Surrogate-model predictions

film of Ni (111) on fluorite-structured NiSi2 (110)
functional: ML-r²SCAN+rVV10
remark: this method has passed no lab check, and failed one on pairs that react
work of separation: 4.1 J/m²

LaPb3 (111) on RbLuO2 (0001)
functional: ML-r²SCAN+rVV10
remark: this method failed a lab check: work of separation
work of separation: 0.4 J/m²

Pd7Se4 (110) on Mg (10-10)
functional: ML-r²SCAN+rVV10
work of separation: 2.7 J/m²

Co2MnGa (100) on Ba2CaWO6 (001)
functional: ML-r²SCAN+rVV10
remark: this method failed a lab check: work of separation
work of separation: 2.2 J/m²